Neural-network predictions for real and hypothetical materials (not first-principles results):

We ran ML-r2SCAN meta-GGA on a neutral missing nickel atom (v$_{Ni}$) in Ni$_{11}$Sn$_{3}$Si$_{3}$ in Pmn2$_{1}$, #31 (Ni-rich regime) and found that its defect formation energy is 0.46 eV.
When a neutral missing lithium atom (v$_{Li}$) in Li$_{2}$Ca$_{3}$Zr$_{10}$Sn$_{5}$Bi$_{3}$P$_{4}$ in P3m1, #156 (Li-rich regime) is calculated with ML-r2SCAN+rVV10, the defect formation energy is 1.12 eV.
We ran ML-r2SCAN meta-GGA on a neutral missing indium atom (v$_{In}$) in ScInRh$_{2}$ in Fm-3m, #225 (In-rich regime) and found that its defect formation energy is 3.03 eV.
When a neutral Ni vacancy in Gd3Fe2Ni7 in R-3m (Ni-rich) is calculated with ML-r2SCAN meta-GGA, the defect formation energy is 1.62 eV.
We ran ML-r2SCAN meta-GGA on a neutral missing indium atom (v$_{In}$) in Rh$_{3}$In in I4/mcm, #140 (In-rich regime) and found that its defect formation energy is 2.89 eV.
We ran ML-r2SCAN meta-GGA on a neutral missing sulfur atom (v$_{S}$) in ZnSc$_{6}$S$_{4}$ in Cmcm, #63 (S-rich regime) and found that its defect formation energy is 4.54 eV.
We ran ML-r2SCAN meta-GGA on a neutral missing oxygen atom (v$_{O}$) in La$_{2}$OsGdO$_{6}$ in P2$_{1}$/c, #14 (O-rich regime) and found that its defect formation energy is 5.03 eV.
We ran ML-r2SCAN meta-GGA on a neutral Cu vacancy in AgCuHgThSe4 in I-4 (Cu-rich) and found that its defect formation energy is 0.50 eV.
We ran ML-r2SCAN meta-GGA on a neutral missing oxygen atom (v$_{O}$) in YPd$_{2}$O$_{4}$ in C2/c, #15 (O-rich regime) and found that its defect formation energy is 2.50 eV.
We ran ML-r2SCAN meta-GGA on a neutral missing gallium atom (v$_{Ga}$) in Sr$_{3}$Ga$_{2}$ in P4/mbm, #127 (Ga-rich regime) and found that its defect formation energy is 1.15 eV.
When a neutral Ca vacancy in Ca8ZrGe7O24 in P-1 (Ca-rich) is calculated with ML-r2SCAN meta-GGA, the defect formation energy is 9.98 eV.
We ran ML-r2SCAN+rVV10 on a neutral missing bismuth atom (v$_{Bi}$) in Bi$_{8}$AsP$_{7}$O$_{24}$ in P2$_{1}$/c, #14 (Bi-rich regime) and found that its defect formation energy is 0.74 eV.
We ran ML-r2SCAN+rVV10 on a neutral missing sulfur atom (v$_{S}$) in FrSn$_{2}$S$_{3}$ in C2/m, #12 (S-rich regime) and found that its defect formation energy is 1.58 eV.
When a neutral O vacancy in Ca8PbW6O22 in Fmmm (O-rich) is calculated with ML-r2SCAN meta-GGA, the defect formation energy is 5.37 eV.
We ran ML-r2SCAN meta-GGA on a neutral missing thallium atom (v$_{Tl}$) in K$_{2}$Tl$_{2}$CdF$_{6}$ in C2/m, #12 (Tl-rich regime) and found that its defect formation energy is 2.84 eV.
We ran ML-r2SCAN meta-GGA on a neutral missing iron atom (v$_{Fe}$) in Fe$_{8}$Ag$_{24}$Po$_{5}$ in P-3, #147 (Fe-rich regime) and found that its defect formation energy is 0.33 eV.
We ran ML-r2SCAN meta-GGA on a neutral missing ruthenium atom (v$_{Ru}$) in LaSc$_{12}$GePd$_{4}$Ru$_{3}$ in Imm2, #44 (Ru-rich regime) and found that its defect formation energy is 2.10 eV.
We ran ML-r2SCAN meta-GGA on a neutral missing barium atom (v$_{Ba}$) in BaCuSn$_{2}$S$_{4}$ in Cmcm, #63 (Ba-rich regime) and found that its defect formation energy is 5.15 eV.
When a neutral missing nickel atom (v$_{Ni}$) in Ni$_{5}$Si$_{3}$ in C2/c, #15 (Ni-rich regime) is calculated with ML-r2SCAN meta-GGA, the defect formation energy is 1.04 eV.
We ran ML-r2SCAN meta-GGA on a neutral missing sulfur atom (v$_{S}$) in NaLiTb$_{2}$Ti$_{4}$S$_{12}$ in C2/m, #12 (S-rich regime) and found that its defect formation energy is 2.35 eV.
When a neutral missing gallium atom (v$_{Ga}$) in La$_{6}$Ga$_{3}$Cu in P2$_{1}$/m, #11 (Ga-rich regime) is calculated with ML-r2SCAN meta-GGA, the defect formation energy is 1.73 eV.
When a neutral missing platinum atom (v$_{Pt}$) in NbPt$_{3}$ in Pm-3m, #221 (Pt-rich regime) is calculated with ML-r2SCAN meta-GGA, the defect formation energy is 0.81 eV.
When a neutral missing nitrogen atom (v$_{N}$) in Sr$_{3}$Pd$_{2}$Pt$_{4}$N$_{6}$ in Amm2, #38 (N-rich regime) is calculated with ML-r2SCAN meta-GGA, the defect formation energy is 0.81 eV.
When a neutral N vacancy in LiMn16Cr7Ni8N8 in P3 (N-rich) is calculated with ML-r2SCAN meta-GGA, the defect formation energy is 1.58 eV.
When a neutral missing molybdenum atom (v$_{Mo}$) in NaSi$_{6}$Mo$_{4}$ in Cc, #9 (Mo-rich regime) is calculated with ML-r2SCAN meta-GGA, the defect formation energy is 2.56 eV.
When a neutral missing selenium atom (v$_{Se}$) in kesterite Ag$_{2}$CdSnSe$_{4}$ (Se-rich regime) is calculated with ML-r2SCAN+rVV10, the defect formation energy is 1.76 eV.
We ran ML-r2SCAN+rVV10 on a neutral missing beryllium atom (v$_{Be}$) in BeGaAlSe$_{4}$ in I-4, #82 (Be-rich regime) and found that its defect formation energy is 3.77 eV.
When a neutral missing nitrogen atom (v$_{N}$) in ZnTa$_{2}$N$_{4}$ in R-3, #148 (N-rich regime) is calculated with ML-r2SCAN meta-GGA, the defect formation energy is 3.56 eV.
We ran ML-r2SCAN+rVV10 on a neutral missing selenium atom (v$_{Se}$) in Mg$_{2}$PdSe$_{3}$ in Cc, #9 (Se-rich regime) and found that its defect formation energy is 2.39 eV.
We ran ML-r2SCAN meta-GGA on a neutral missing calcium atom (v$_{Ca}$) in CaCu$_{9}$In$_{2}$ in R-3m, #166 (Ca-rich regime) and found that its defect formation energy is 2.52 eV.
When a neutral missing sodium atom (v$_{Na}$) in Na$_{3}$Ga$_{3}$As$_{4}$Se$_{2}$ in I-42m, #121 (Na-rich regime) is calculated with ML-r2SCAN+rVV10, the defect formation energy is 2.03 eV.
We ran ML-DFT-LDA on a neutral vacancy on the N sublattice in TlY2N in P63/mmc, #194 (N-rich) and found that its defect formation energy is 4.69 eV.